# Neural-network predictions for materials that may not exist

With ML-r2SCAN, we obtain for the (001) surface of Hf4V3GaAlC6 (P2/m) a work function of 4.09 eV.

With ML-r2SCAN, we obtain for La2TiBi2Te2Se4O2 (C2/m) an energy of formation of -1.71 eV/atom.

With ML-HSE06 with spin–orbit coupling, we obtain for the InAsP (93.75% P)–In0.1875Al0.8125As0.375Sb0.625 heterointerface on a (001) In0.375Al0.625Sb substrate (remark: this method failed a lab check) an electron barrier from the first layer into the second of 0.83 eV.

Calculations on YGa6/Si (001), with Se segregated at the interface with ML-r2SCAN with HSE06 band edges (remark: this method failed a lab check) yield an electron barrier of 0.21 eV.

With an ML model of a learned potential, we obtain for gallium-germanium-antimony-selenium glass (17 at.% Ga, 14 at.% Ge, 6 at.% Sb and 63 at.% Se) a density of 4.53 g/cm³.

With ML-r2SCAN, we obtain for Bi on top of amorphous SiO2 (remark: a learned potential made the glass; this method failed a lab check) an effective work function of 4.04 eV.

Calculations on PtTe/Si (001), with Zr segregated at the interface with ML-r2SCAN with HSE06 band edges (remark: this method failed a lab check) yield an electron barrier of 0.52 eV.

With ML-r2SCAN, we obtain for LiCoMn5Se8 (P3m1) an energy of formation of -0.82 eV/atom.

Calculations on ScSiSe3 (R-3) with ML-r2SCAN+rVV10 yield a predicted band gap of 1.47 eV.

With ML-r2SCAN, we obtain for Ni6SiB (Pmc2_1) a shear modulus of 79 GPa.

With ML-r2SCAN, we obtain for crystalline W3ZrC4 on top of amorphous Al2O3, with 2 O/nm² at the interface (remark: a learned potential made the glass; this method failed a lab check) an effective work function of 4.93 eV.

Calculations on Zr2Pd/4H-SiC (0001) with ML-r2SCAN with HSE06 band edges (remark: this method failed a lab check) yield an electron barrier of 1.12 eV.